formula	symmetry	system	functional	surface energy σ [J m⁻²]
Ca4SeO3	Pm-3m	(110) surface	ML-r²SCAN	1.0